Estimates for ideal, clean interfaces

Task: estimate the surrogate r2SCAN+rVV10 result for a film of hexagonal Os(0001) on cubic Ni$_3$Si(111).
Answer: work of separation W$_{sep}$ 5.07 J m⁻²

Q: What does surrogate r2SCAN+rVV10 give for a film of orthorhombic HfSi$_2$(010) on hexagonal Nb$_3$Se$_4$(11-20)?
A: The work of separation W$_{sep}$ is 1.83 J m⁻².

Task: estimate the surrogate r2SCAN+rVV10 result for a film of hexagonal Er(10-10) on trigonal TiTe$_2$(0001).
Answer: work of separation W$_{sep}$ 1.95 J m⁻²

Task: estimate the surrogate r2SCAN+rVV10 result for a film of cubic PrHg(110) on cubic Nb(110).
Answer: work of separation W$_{sep}$ 2.57 J m⁻²

Q: What does surrogate r2SCAN+rVV10 give for P-6m2 NbN(10-10) on C2/c Cu6Sn5(001)?
A: The work of separation W$_{sep}$ is 1.49 J m⁻².

Q: What does surrogate r2SCAN+rVV10 give for a film of cubic SrTiO$_3$(100) on cubic HfPdSn(100)?
A: The work of separation W$_{sep}$ is 1.62 J m⁻².

Q: What does surrogate r2SCAN+rVV10 give for P4/mmm BaNb4O6(001) on P63/mmc Zr3Al3C5(0001)?
A: The work of separation W$_{sep}$ is 2.08 J m⁻².

Task: estimate the surrogate r2SCAN+rVV10 result for a film of cubic Fe(110) on orthorhombic ScGe$_2$(010).
Answer: work of separation W$_{sep}$ 3.45 J m⁻²

Task: estimate the surrogate r2SCAN+rVV10 result for a film of orthorhombic TaB(111) on hexagonal MgB$_2$(10-11).
Answer: work of separation W$_{sep}$ 4.03 J m⁻²

Task: estimate the surrogate r2SCAN+rVV10 result for a film of TiSi$_2$(001) [Fddd] on rhombohedral CrBr$_3$(0001) (remark: this method failed a lab check: work of separation).
Answer: work of separation W$_{sep}$ 0.44 J m⁻²

Q: What does surrogate r2SCAN+rVV10 give for a film of cubic Au(111) on hexagonal ThIr$_5$(0001)?
A: The work of separation W$_{sep}$ is 3.25 J m⁻².

Q: What does surrogate r2SCAN+rVV10 give for Pt(001) on top of ZrO2-terminated BaZrO$_3$(001) (remark: this method failed a lab check: a work of adhesion's change between two substrates)?
A: The work of separation W$_{sep}$ is 1.59 J m⁻².

Task: estimate the surrogate r2SCAN+rVV10 result for a film of trigonal AlPO$_4$(0001) on trigonal BaMg$_2$Sb$_2$(0001).
Answer: work of separation W$_{sep}$ 1.74 J m⁻²

Task: estimate the surrogate r2SCAN+rVV10 result for Al(001) on top of ZnTiO$_3$(10−14) (remark: this method failed a lab check: a work of adhesion's change between two substrates).
Answer: work of separation W$_{sep}$ 1.42 J m⁻²

Q: What does surrogate r2SCAN+rVV10 give for Pm-3n Nb3Sn(110) on Fm-3m RbI(110) (remark: this method failed a lab check: work of separation)?
A: The work of separation W$_{sep}$ is 0.75 J m⁻².

Task: estimate the surrogate r2SCAN+rVV10 result for a film of tetragonal Pt$_3$Ge(112) on hexagonal Zr$_5$Si$_3$(10-10).
Answer: work of separation W$_{sep}$ 4.78 J m⁻²

Q: What does surrogate r2SCAN+rVV10 give for a film of cubic InTe(111) on hexagonal NbSe$_2$(0001)?
A: The work of separation W$_{sep}$ is 0.7 J m⁻².

Q: What does surrogate r2SCAN+rVV10 give for I4/mmm Bi2O2Se(112) on P63/mmc Li3As(10-11)?
A: The work of separation W$_{sep}$ is 1.25 J m⁻².

Task: estimate the surrogate r2SCAN+rVV10 result for a film of cubic ThN(100) on tetragonal TiAl(001).
Answer: work of separation W$_{sep}$ 2.65 J m⁻²

Q: What does surrogate r2SCAN+rVV10 give for a film of tetragonal BiOCl(001) on orthorhombic PtF$_4$(100)?
A: The work of separation W$_{sep}$ is 0.64 J m⁻².

Q: What does surrogate r2SCAN+rVV10 give for P63/mmc Zr2InN(0001) on P63mc MoN(11-20)?
A: The work of separation W$_{sep}$ is 4.51 J m⁻².

Q: What does surrogate r2SCAN+rVV10 give for a film of orthorhombic Ni$_2$Ge(001) on orthorhombic CaNb$_2$O$_4$(010) (remark: this method failed a lab check: work of separation)?
A: The work of separation W$_{sep}$ is 1.51 J m⁻².

Q: What does surrogate r2SCAN+rVV10 give for P6/mmm HfB2(0001) on I-42d ZnCN2(110) (remark: this method failed a lab check: work of separation)?
A: The work of separation W$_{sep}$ is 2.15 J m⁻².

Q: What does surrogate r2SCAN+rVV10 give for a film of hexagonal Mg(10-10) on rhombohedral Y$_2$C(0001)?
A: The work of separation W$_{sep}$ is 1.73 J m⁻².